melt-quenched amorphous La0.96Zr0.04O1.52 by ML-r²SCAN+rVV10 (remark: a learned potential made the glass) => E-modulus 77 GPa
BaPbSO (Cm) by ML-hybrid DFT (HSE06) => high-frequency relative permittivity 5.53
orthorhombic CaNb2O4(010) on monoclinic ZrSe3(001) by ML-r²SCAN+rVV10 (remark: this method failed a lab check) => work of separation 1.21 J m-2
In(101)/SrF2(110) by ML-r²SCAN+rVV10 (remark: this method failed a lab check) => work of separation 0.38 J m-2
Fm-3m BaF2(110) on C2/m Ga2O3(100) by ML-r²SCAN+rVV10 with HSE06 band edges => valence-band edge of BaF2 above that of Ga2O3 -1.91 eV
BaNiF6 (barium hexafluoronickelate(IV)) (C2/m) by ML-r²SCAN+U => valence-band hole effective mass 4.6 m_e
HfRu3 (Pm-3m), (111) surface by ML-DFT (r2SCAN) => surface energy σ 2.25 J m-2
melt-quenched amorphous Ta0.76Pb0.24O2.14 by ML-DFT (r2SCAN) (remark: a learned potential made the glass) => static dielectric constant 20.4